Bi3GaSe6 (Cmc21) / ML-r²SCAN+rVV10 / 12 component of the elastic stiffness tensor in Voigt notation: 33 GPa
Sc2Np3Co2 (C2/m) / ML-r2SCAN meta-GGA / 12 component of the elastic stiffness tensor in Voigt notation: 46 GPa
YRu2Zn2Si (P4/mmm) / ML-r2SCAN meta-GGA / 12 component of the elastic stiffness tensor in Voigt notation: 114 GPa
YRhBi (F-43m) / ML-r2SCAN meta-GGA / 12 component of the elastic stiffness tensor in Voigt notation: 68 GPa
Cu4Si3O10 (I41/amd) / ML-r²SCAN+U and PBEsol+U / 12 component of the elastic stiffness tensor in Voigt notation: 70 GPa
VNiAs (Pnma) / ML-r2SCAN meta-GGA / 12 component of the elastic stiffness tensor in Voigt notation: 110 GPa
Mg3CrRh4 (Pmmm) / ML-r2SCAN meta-GGA / 12 component of the elastic stiffness tensor in Voigt notation: 107 GPa
Y2Ir2Si (Immm) / ML-r2SCAN meta-GGA / 12 component of the elastic stiffness tensor in Voigt notation: 122 GPa
Nd2Ge2Al (Immm) / ML-r2SCAN meta-GGA / 12 component of the elastic stiffness tensor in Voigt notation: 53 GPa
Zr2AuAl3 (R-3m) / ML-r2SCAN meta-GGA / 12 component of the elastic stiffness tensor in Voigt notation: 71 GPa
La2GeNi4P3 (P-4m2) / ML-r2SCAN meta-GGA / 12 component of the elastic stiffness tensor in Voigt notation: 76 GPa
Ba4Au3Sn (Pmm2) / ML-r2SCAN meta-GGA / 12 component of the elastic stiffness tensor in Voigt notation: 23 GPa
Y2PtGeGa (C2/m) / ML-r2SCAN meta-GGA / 12 component of the elastic stiffness tensor in Voigt notation: 71 GPa
KPb2Br5 (I4/mcm) / ML-r²SCAN+rVV10 / 12 component of the elastic stiffness tensor in Voigt notation: 18 GPa
Ho6In5Bi4Rh (P1) / ML-r²SCAN+rVV10 / 12 component of the elastic stiffness tensor in Voigt notation: 45 GPa
Ni2W3O8 (P63mc) / ML-r²SCAN+U and HSE06 / 12 component of the elastic stiffness tensor in Voigt notation: 162 GPa
AgCuF4 (C2/c) / ML-r2SCAN meta-GGA / 12 component of the elastic stiffness tensor in Voigt notation: 43 GPa
Ti2Mo3C4 (P63/mmc) / ML-r2SCAN meta-GGA / 12 component of the elastic stiffness tensor in Voigt notation: 179 GPa
Na2Ni2RhSe6 (C2/m) / ML-r²SCAN+U / 12 component of the elastic stiffness tensor in Voigt notation: 33 GPa
CuPdAuF6 (C2) / ML-r2SCAN meta-GGA / 12 component of the elastic stiffness tensor in Voigt notation: 40 GPa
Ba2Zn3Pd12Au (I4/mmm) / ML-r2SCAN meta-GGA / 12 component of the elastic stiffness tensor in Voigt notation: 87 GPa
Y2Te3 (R-3) / ML-r²SCAN+rVV10 / 12 component of the elastic stiffness tensor in Voigt notation: 19 GPa
LaGa2Al (I-4m2) / ML-r2SCAN meta-GGA / 12 component of the elastic stiffness tensor in Voigt notation: 39 GPa
YPdIn (P-62m) / ML-r2SCAN meta-GGA / 12 component of the elastic stiffness tensor in Voigt notation: 74 GPa